## Co(0001) on ThO2(110) (fluorite structure)
ML-r2SCAN+rVV10 results
remark: this method failed a lab check
work of adhesion (capped at twice the metal surface energy): 1.21 J/m^2

## In(101) in contact with LiAlO₂(100)
ML-r2SCAN+rVV10 results
remark: this method failed a lab check
work of adhesion (capped at twice the metal surface energy): 0.371 J/m^2